Machine-learning estimates (not simulated directly)

[ML-HSE06] NbInFe2P4Ru2 (P21/c): predicted bandgap energy = 0.00 eV
[an ML model of a dielectric-dependent hybrid + spin-orbit coupling] junction between β-Ga2O3 and β-(Al0.75Ga0.25)2O3, pseudomorphic on β-Al1.25In0.25Ga0.5O3(001) (remark: this method failed a lab check): CBM of β-Al1.5Ga0.5O3 relative to β-Ga2O3 = 1.34 eV
[ML-r²SCAN] K2CaSi4O12 (P4/nbm, tetragonal), T = 300 K: lattice thermal conductivity κ_pure of isotopically pure material = 2.79 W m-1 K-1
[ML-r²SCAN] Ga2C3N6(0001) surface (R-3c, rhombohedral): ionisation energy = 6.57 eV
[ML-HSE06 + spin-orbit coupling] junction between In0.125Al0.875As0.8125Sb0.1875 and GaP, pseudomorphic on In0.5625Al0.4375As(001) (remark: this method failed a lab check): VBM of In0.125Al0.875As0.8125Sb0.1875 relative to GaP = -0.17 eV
[ML-r²SCAN+rVV10 with HSE06 band edges] Cd2ZnSe2S (Cmc2_1, orthorhombic), Se-site N (NSe), optimal growth conditions for forming the defect (remark: further charges may be stable): formation energy for E_F in the middle of the band gap = 2.71 eV
[ML-r²SCAN on a learned potential's paths] Ga2SiTe5Se2 (Pm, monoclinic), Ga_i migration, ion charge: 2, path: the easiest: migration barrier = 0.56 eV
[ML-r²SCAN0] Pb6SnO8 (F-43m, cubic): static dielectric constant = 12.9
[ML-r²SCAN+rVV10 with HSE06 band edges] stannite Cu2CdSnTe4(001) contacted by fcc Au(100) (remark: this method failed a lab check): Schottky barrier Φ_n = 0.15 eV
[ML-r²SCAN+rVV10] bilayer NaLaS2 (remark: this method failed a lab check): W_sep = 0.311 J/m²
[ML-r²SCAN] SrSbO2Br (Cmcm, orthorhombic): compression modulus = 48.8 GPa
[ML-HSE06] ordered BSe0.9375S0.0625(11-1) surface (Cm, monoclinic), from the bulk band edges: ionisation energy = 5.74 eV